These calculated values have been blurred a little, so none is exact.

If approximate HSE06 is used for the nitrogen-titanium pair (N_O–Ti_Hf) in zircon-type hafnium silicate, the resulting trap level E_t − E_v (+3/+2) is 1.16 eV.
Within approximate HSE06, the trap level E_t − E_v (0/−1) for the rhenium-vacancy pair (Re_W–Va_S) in 2H-tungsten disulfide comes to 1.0 eV.
The approximate HSE06 result for the trap level E_t − E_v (−3/−4) of the zinc-vacancy pair (Zn_Al–Va_Al) in wurtzite aluminum nitride (P6₃mc, #186) (remark: Zn_Al–v_Al(-4) may not be converged; Zn_Al–v_Al can rearrange into a lower defect) is 3.52 eV.
The short answer is that the approximate PBE0 trap level E_t − E_v (0/−1) for the strontium-vacancy pair (Sr_Zr–Va_O) in monoclinic zirconia is about 4.8 eV.
With approximate r2SCAN, the trap level E_t − E_v (+1/0) for palladium at a substitutional site in diamond cubic silicon is 0.60 eV.
The approximate PBE0 data give the trap level E_t − E_v (+2/+1) for the nitrogen-vacancy pair (N_O–Va_O) in bixbyite yttrium oxide as about 1.97 eV.
Modelling silicon replacing hafnium in m-hafnium oxide with approximate PBE0, one finds that the trap level E_t − E_v (+1/0) is 1.16 eV.
Note that the approximate HSE06 trap level E_t − E_v (−1/−2) for the hafnium-hafnium pair (Hf_Al–Hf_Al) in theta-alumina (remark: the host may rearrange around Hf_Al–Hf_Al(-1); the host may rearrange around Hf_Al–Hf_Al(-2)) is about 6.13 eV.
The approximate r2SCAN number for the trap level E_t − E_v (−3/−4) of the lithium-vacancy pair (Li_Be–Va_O) in wurtzite beryllium oxide (remark: Li_Be–v_O(-3) is lower with its parts further apart; some electrons of Li_Be–v_O(-4) may be the host's own; Li_Be–v_O(-4) has rearranged away from the named sites; Li_Be–v_O(-4) may not be converged) is 7.79 eV.
Method: approximate r2SCAN; property: trap level E_t − E_v (0/−1); structure: the germanium-vacancy pair (Ge_Si–Va_C) in 4H-silicon carbide; value: about 1.8 eV.
